Estimated by a model fitted to DFT

ML-predicted r²SCAN run on monoclinic zirconium oxide, interstitial vanadium diffusion, q = +2 finished: migration barrier = 2.7 eV
ML-predicted r²SCAN run on 3C-carborundum, diffusion of Si-site W via Si vacancies, q = 0 finished: migration barrier = 4.89 eV
ML-r²SCAN run on orthorhombic disilicon dinitride oxide, interstitial P (Pᵢ) diffusion, q = 0 finished: migration barrier = 1 eV